Calculated results with some random noise added

Calculations on a complex of a Sn substitutional and a N interstitial in diamond cubic Si [Fd-3m, no. 227] with approximate DFT-HSE06 yield a pairing energy for Sn_Si^× + N_i′ ⇌ (Sn_Si–N_i)′ (isolated defects minus complex) of 0.13 eV. With approximate DFT-HSE06, we obtain for a complex of a C-on-O substitution and a Ge-on-Si substitution in alpha-quartz SiO2 (remark: C_O–Ge_Si can rearrange into a lower defect) a pairing energy for neutral pair from neutral constituents (isolated defects minus complex) of 0.39 eV.